ZrSi2 on an AlGaN2(10-10) substrate; ML-r2SCAN; interface energy per unit area 0.87 J/m^2
ErBi on a CdZnTe2(001) substrate; ML-r2SCAN; interface energy per unit area -0.28 J/m^2
Ti2AlN on a CdTe(110) substrate; ML-r2SCAN; interface energy per unit area -0.18 J/m^2
PdSi on an AlN(0001) substrate; ML-r2SCAN; interface energy per unit area 1.74 J/m^2
TiN on In2AsP(110); ML-r2SCAN; interface energy per unit area 1.77 J/m^2
Hf5Ga3 on an AlAs(001) substrate; ML-r2SCAN; interface energy per unit area 0.35 J/m^2
Pt3In on InAlAs2(110); ML-r2SCAN; interface energy per unit area 0.15 J/m^2
TaCr2 on ZnO(10-10); ML-r2SCAN; interface energy per unit area 0.30 J/m^2
HfGe2 on a GaP(110) substrate; ML-r2SCAN; interface energy per unit area 0.57 J/m^2
Ho on an InP(110) substrate; ML-r2SCAN; interface energy per unit area -3.78 J/m^2
AuIn2 on a Si(100) substrate, with Sr segregated at the interface; ML-r2SCAN; interface energy per unit area 0.61 J/m^2
MoNi4 on a BP(110) substrate; ML-r2SCAN; interface energy per unit area 1.33 J/m^2
Er3Si5 on an α-Ga2O3(0001) substrate; ML-r2SCAN; interface energy per unit area -4.42 J/m^2
ZrW2 on an AlN(0001) substrate; ML-r2SCAN; interface energy per unit area 1.79 J/m^2
ZrRu on a GaN(0001) substrate; ML-r2SCAN; interface energy per unit area 1.51 J/m^2
Ru2Si on an AlAs(110) substrate; ML-r2SCAN; interface energy per unit area 1.03 J/m^2